Formula & Space group & Functional & Specific surface energy [J m-2] \\
\hline
Bi$_{2}$HfSr$_{2}$O$_{7}$ (1 0 0) surface & P$\bar{4}$2$_{1}$m, #113 & ML-r2SCAN meta-GGA & 0.64 \\